Estimates for ideal, clean interfaces

We ran ML-estimated r2SCAN+rVV10 on Fm-3m NdTe(100) on P-3m1 Ag2F(10-10) and found that its work of separation is 2 J m-2.

When Ta₂Ni(110) [I4/mcm] on In₂Si₂O₇(010) [C2/m] is calculated with ML-estimated r2SCAN+rVV10 (remark: this method failed a lab check: work of separation), the work of separation is 3.7 J m-2.

We ran ML-estimated r2SCAN+rVV10 on Sr(0001) [P6₃/mmc] on Ga(001) [Cmce] and found that its work of separation is 2.1 J m-2.

We ran ML-estimated r2SCAN+rVV10 on P63/mmc Ru(0001) on Cmcm HfSi2(021) and found that its work of separation is 4.6 J m-2.

When Ba₂Bi₂O₅(100) [P2₁/c] on FeAs₂(001) [Pnnm] is calculated with ML-estimated r2SCAN+rVV10, the work of separation is 1 J m-2.

We ran ML-estimated r2SCAN+rVV10 on HfB₂(101̄1) [P6/mmm] on Ba₂ZnO₃(001) [C2/c] (remark: this method failed a lab check: work of separation) and found that its work of separation is 1.5 J m-2.

When Sc(0001) on Sr-ended SrHfO3(010) (orthorhombic perovskite structure) is calculated with ML-estimated r2SCAN+rVV10 (remark: this method failed a lab check: a work of adhesion's change between two substrates), the work of separation is 1.4 J m-2.

When CaZn₂P₂(0001) [P3̄m1] on MgCl₂(0001) [P3̄m1] is calculated with ML-estimated r2SCAN+rVV10, the work of separation is 0.2 J m-2.

We ran ML-estimated r2SCAN+rVV10 on NbN(100) [Fm3̄m] on NiSb(101̄1) [P6₃/mmc] and found that its work of separation is 2.1 J m-2.

When I41md NbAs(001) on P6/mmm HfB2(11-20) is calculated with ML-estimated r2SCAN+rVV10, the work of separation is 4.6 J m-2.

We ran ML-estimated r2SCAN+rVV10 on FeF₂(101) [P4₂/mnm] on HfSiO₄(110) [I4₁/amd] and found that its work of separation is 1.7 J m-2.

When Ti₅Se₄(100) [I4/m] on IrF₃(011̄2) [R3̄c] is calculated with ML-estimated r2SCAN+rVV10 (remark: this method failed a lab check: work of separation), the work of separation is 1.5 J m-2.

We ran ML-estimated r2SCAN+rVV10 on CdCN₂(011̄2) [R3̄m] on HfO₂(100) [P4₂/nmc] and found that its work of separation is 1.7 J m-2.

We ran ML-estimated r2SCAN+rVV10 on Ti(101̄1) [P6₃/mmc] on RuP₂(010) [Pnnm] (remark: this method failed a lab check: work of separation) and found that its work of separation is 5.1 J m-2.

When I4/mmm TiAl3(112) on R-3m Y2C(0001) is calculated with ML-estimated r2SCAN+rVV10, the work of separation is 2.5 J m-2.

When BaPd(010) [Cmcm] on Cr₃Si(100) [Pm3̄n] is calculated with ML-estimated r2SCAN+rVV10, the work of separation is 2.1 J m-2.

When Ag₃PO₄(110) [P4̄3n] on MgAl₂O₄(110) [Fd3̄m] is calculated with ML-estimated r2SCAN+rVV10, the work of separation is 1.2 J m-2.

We ran ML-estimated r2SCAN+rVV10 on P63/mmc Ta2AlC(0001) on P213 CoSi(111) and found that its work of separation is 5.4 J m-2.

We ran ML-estimated r2SCAN+rVV10 on Cr₅B₃(101) [I4/mcm] on ScAl₃(110) [Pm3̄m] and found that its work of separation is 3.9 J m-2.

When Mo₃Ge(110) [Pm3̄n] on Co(0001) [P6₃/mmc] is calculated with ML-estimated r2SCAN+rVV10, the work of separation is 4.2 J m-2.

When Ag(111) [Fm3̄m] on B(112̄0) [R3̄m] is calculated with ML-estimated r2SCAN+rVV10 (remark: this method failed a lab check: work of separation), the work of separation is 2 J m-2.

When RuAl(100) [Pm3̄m] on KLuS₂(101̄1) [R3̄m] is calculated with ML-estimated r2SCAN+rVV10 (remark: this method failed a lab check: work of separation), the work of separation is 1.5 J m-2.

We ran ML-estimated r2SCAN+rVV10 on Ti₂InN(101̄0) [P6₃/mmc] on Cu₂CdSnTe₄(101) [I4̄2m] (remark: this method failed a lab check: work of separation) and found that its work of separation is 1.3 J m-2.

We ran ML-estimated r2SCAN+rVV10 on PtSn₂(111) [Fm3̄m] on Zr₅Al₃C(101̄1) [P6₃/mcm] and found that its work of separation is 2.5 J m-2.